Machine-learning estimates, not calculations

compound & system & theory & binding energy, neutral complex from neutral partners [eV] \\
\hline
monoclinic HfO2 & V_O-Na_i pair & surrogate HSE06 & 1.35 \\